Estimated by a model fitted to DFT

When Mn on interstitial sites with charge +2 in 4H-SiC is calculated with ML-predicted r2SCAN, the migration barrier is 2.91 eV.
When the +3 state of Co on interstitial sites in ZrO2 (monoclinic) is calculated with ML-r2SCAN, the hopping barrier for long-range diffusion is 3.42 eV.
When the interstitial C atom [-2] in MgO [Fm-3m] (rock-salt) is calculated with surrogate r2SCAN, the migration barrier is 2.24 eV.
When Re in interstitial configuration in charge state +2 in θ-Al2O3 is calculated with estimated r2SCAN, the migration barrier is 1.26 eV.
When Sn interstitial in the 0 charge state in TiO2 (anatase) is calculated with surrogate r2SCAN, the rate-limiting migration barrier is 1.04 eV.
When interstitial vanadium diffusion in rhombohedral LaAlO3 [#167] (1+ charge state) is calculated with ML-predicted r²SCAN, the migration barrier is 1.66 eV.
We ran surrogate HSE06 on Hf in interstitial configuration carrying total charge +2 in litharge-type SnO and found that its migration barrier is 1.18 eV.
We ran estimated r2SCAN on vacancy-assisted Fe on Y sites (with V_Y) [-4] in rhombohedral YOF and found that its energy barrier for diffusion (excluding formation) is 2.73 eV.
When vacancy-mediated B diffusion in Ta [Im-3m] (bcc, on Ta's site, paired with a vacancy of Ta) is calculated with estimated r2SCAN, the migration enthalpy is 1.25 eV.
We ran ML-predicted r2SCAN on diffusing Cr interstitials with charge +1 in α-quartz SiO2 and found that its rate-limiting migration barrier is 0.33 eV.
When the +3 state of interstitial Bi atoms in BN (hexagonal) is calculated with surrogate r2SCAN, the migration enthalpy is 0.85 eV.
We ran surrogate HSE06 on vacancy-assisted Ag on C sites (with V_C) in the 0 charge state in C (diamond-cubic) and found that its migration barrier is 8.07 eV.
When interstitial Cu diffusion in YF3 [Pnma] (orthorhombic, charge 0) is calculated with estimated r2SCAN, the diffusion barrier is 0.65 eV.
We ran ML-estimated HSE06 on Hf on the Si site paired with a Si vacancy in the -1 charge state in silicon and found that its kinetic barrier to long-range diffusion is 2.41 eV.
When Hf_i in charge state +2 in GaP (zinc-blende) is calculated with ML-predicted r2SCAN, the migration barrier is 1.74 eV.
We ran ML-estimated r2SCAN on interstitial Mo carrying total charge 0 in cuprite Cu2O and found that its kinetic barrier to long-range diffusion is 0.83 eV.
When the +1 state of interstitial Sn atoms in ZnTe (zinc-blende) is calculated with ML-predicted r2SCAN, the hopping barrier for long-range diffusion is 0.66 eV.
We ran ML-predicted HSE06 on mobile interstitial Bi in the +3 charge state in wurtzite ZnO and found that its kinetic barrier to long-range diffusion is 1.2 eV.
We ran surrogate r2SCAN on Ni_La with a neighbouring V_La in the +4 charge state in La2O3 (hexagonal) and found that its hopping barrier for long-range diffusion is 2.23 eV.
When interstitial N atoms with charge -1 in zinc-blende CdTe is calculated with estimated r2SCAN, the diffusion barrier is 0.93 eV.
We ran surrogate r2SCAN on O atom at an interstitial site with charge -2 in GaSb [F-43m] (zinc-blende) and found that its hopping barrier for long-range diffusion is 1.69 eV.
We ran surrogate r2SCAN on Co migration by the interstitial mechanism in HfO2 [Pca21] (polar orthorhombic, charge +1) and found that its activation energy for migration is 2.19 eV.
We ran ML-predicted r2SCAN on substitutional Mn on the Si sublattice diffusing with a Si vacancy in CoSi2 (fluorite-type) and found that its hopping barrier for long-range diffusion is 1.98 eV.
We ran ML-estimated r2SCAN on Li hopping via vacancies in TaN [P-6m2] (WC-type, on Ta's site, paired with a vacancy of Ta) and found that its rate-limiting migration barrier is 2.95 eV.
We ran estimated r2SCAN on the I_S-V_S pair [-1] in ZnS [F-43m] (zinc-blende) and found that its energy barrier for diffusion (excluding formation) is 2.98 eV.
We ran ML-r2SCAN on I interstitial carrying total charge +1 in Y2O3 [Ia-3] (bixbyite) and found that its migration barrier is 1.45 eV.
We ran ML-estimated HSE06 on the Se interstitial in charge state 0 in AlN (wurtzite) and found that its activation energy for migration is 1.28 eV.
We ran ML-estimated r2SCAN on vacancy-assisted Nb on Ga sites (with V_Ga) in charge state -1 in wurtzite GaN and found that its migration barrier is 2.7 eV.
We ran estimated HSE06 on the +3 state of Nb interstitial in Sc2O3 (bixbyite) and found that its migration enthalpy is 2.14 eV.
We ran surrogate r2SCAN on interstitial Nb atoms in the +5 charge state in Ga2O3 (β-phase) and found that its diffusion barrier is 1.61 eV.
We ran estimated HSE06 on interstitial B with charge 0 in GeO2 (α-quartz) and found that its migration energy is 2.06 eV.
When Zn-site W with an adjacent Zn vacancy with charge -3 in ZnSe (zinc-blende) is calculated with ML-predicted HSE06, the migration barrier is 1.72 eV.